Approximate values from a learned model for materials that may not exist (not calculations)

Within ML-DFT-r2SCAN, SbTh5Ti [P42/nmc] is found to have an elastic constant (C66) of 38.4 GPa.
Within ML-DFT-r2SCAN, Sc3HfMo4 [Cmmm] is found to have an elastic constant (C66) of 34.5 GPa.
Tb2Au3Co [Pmm2] was studied in ML-DFT-r2SCAN, where its elastic constant (C66) equals 33.5 GPa.
Within ML-DFT-r2SCAN, La2Mg4Al4Ag3Au2 [C2/m] is found to have an elastic constant (C66) of 39.3 GPa.
Cs2F2O5P2 [C2/c] was studied in ML-DFT-r2SCAN, where its elastic constant (C66) equals 8.0 GPa.
Within ML-DFT-r2SCAN, NiPtRh4 [Pmmm] is found to have an elastic constant (C66) of 160.1 GPa.
Within ML-DFT-r2SCAN, PS3Sr2Y6 [C2/m] is found to have an elastic constant (C66) of 34.1 GPa.
Y5Zn3 [P4/mmm] was studied in ML-DFT-r2SCAN, where its elastic constant (C66) equals 40.1 GPa.